LaS(100)/AlSb(100) interface
functional: ML-r2SCAN+rVV10 with HSE06 band edges
remark: this method failed a lab check
electron barrier: 0.9 eV

Pnnm PtGe2(110) on Fm-3m K2Te(110)
functional: ML-r2SCAN+rVV10 with HSE06 band edges
remark: this method failed a lab check
electron barrier: 1.1 eV

P63/mmc Mg(0001) on R-3c TeO3(11-20), fit 2
functional: ML-r2SCAN+rVV10 with HSE06 band edges
remark: this method failed a lab check
electron barrier: -0.4 eV

Hf(0001)/BeTe(110) interface
functional: ML-r2SCAN+rVV10 with HSE06 band edges
remark: this method failed a lab check
electron barrier: 0.9 eV